Surrogate-model predictions

With estimated r2SCAN+rVV10, we obtain for Pb(001) on Ti-ended Ti3AlC2(0001) (312 MAX structure) (remark: this method has passed no lab check, and failed one on pairs that react) a work of separation of 2.5 J/m². Calculations on a diplatinum silicide (112)/Ir₂Si(100) stack with estimated r2SCAN+rVV10 yield a work of separation of 3.4 J/m². Calculations on Fm-3m LaS(100) on P-3m1 Ti2O(0001) with estimated r2SCAN+rVV10 yield a work of separation of 2 J/m². With estimated r2SCAN+rVV10, we obtain for a molybdenum(110)/molybdenum disilicide (001) stack a work of separation of 4.6 J/m². With estimated r2SCAN+rVV10, we obtain for a lead chlorofluoride (001)/Sr₃Sn₂O₇(100) stack a work of separation of 0.6 J/m². With estimated r2SCAN+rVV10, we obtain for a copper monotelluride (001)/potassium(110) stack a work of separation of 0.9 J/m². Calculations on an YRh₂(111)/indium(001) stack with estimated r2SCAN+rVV10 yield a work of separation of 2.9 J/m². Calculations on a nickel monoboride (111)/barium fluoride (111) stack with estimated r2SCAN+rVV10 (remark: this method failed a lab check: work of separation) yield a work of separation of 0.6 J/m². With estimated r2SCAN+rVV10, we obtain for a BaMoO₃(100)/molybdenum diboride (101̄4) stack a work of separation of 2.2 J/m². Calculations on a chromium dioxide (100)/cadmium tin arsenide (110) stack with estimated r2SCAN+rVV10 (remark: this method failed a lab check: work of separation) yield a work of separation of 1.1 J/m². Calculations on an aluminum(111)/platinum(100) stack with estimated r2SCAN+rVV10 yield a work of separation of 5.3 J/m². Calculations on a niobium(110)/Mo₃B₂(201) stack with estimated r2SCAN+rVV10 yield a work of separation of 4.9 J/m². Calculations on an iridium(111)/copper(II) sulfide (0001) stack with estimated r2SCAN+rVV10 yield a work of separation of 2.2 J/m². With estimated r2SCAN+rVV10, we obtain for vanadium(110)/boron oxide (011̄1) (trigonal boria structure) (remark: this method failed a lab check: a work of adhesion's change between two substrates) a work of separation of 1.4 J/m². Calculations on W(110) on LaInO3(010) (orthorhombic perovskite structure) with estimated r2SCAN+rVV10 (remark: this method failed a lab check: a work of adhesion's change between two substrates) yield a work of separation of 2.9 J/m². Calculations on a tantalum ditelluride (201̄)/indium antimonide (110) stack with estimated r2SCAN+rVV10 (remark: this method failed a lab check: work of separation) yield a work of separation of 0.3 J/m². Calculations on a SrZnF₄(001)/lanthanum disilicate (011) stack with estimated r2SCAN+rVV10 yield a work of separation of 1.1 J/m². With estimated r2SCAN+rVV10, we obtain for a hexagonal yttrium disilicide (101̄0)/ThNi₂(0001) stack a work of separation of 4.2 J/m². With estimated r2SCAN+rVV10, we obtain for Pmmn RuB2(001) on Pbam Y4C5(100) a work of separation of 2.2 J/m². Calculations on a PtCoO₂(112̄0)/aluminum tantalate (010) stack with estimated r2SCAN+rVV10 (remark: this method failed a lab check: work of separation) yield a work of separation of 1.9 J/m². With estimated r2SCAN+rVV10, we obtain for a CaPdF₆(011̄2)/barium bromide (001) stack a work of separation of 0.4 J/m². With estimated r2SCAN+rVV10, we obtain for Fm-3m La(100) on Fd-3m LiGa(110) a work of separation of 1.7 J/m². With estimated r2SCAN+rVV10, we obtain for P-3m1 Ni2In3(10-10) on Fd-3m LaRh2(110) a work of separation of 2.9 J/m². Calculations on Fm-3m Mg2Sn(111) on P42/mnm MgF2(101) with estimated r2SCAN+rVV10 yield a work of separation of 0.5 J/m². With estimated r2SCAN+rVV10, we obtain for a cobalt aluminide (110)/magnesium tungstate (010) stack (remark: this method failed a lab check: work of separation) a work of separation of 0.8 J/m².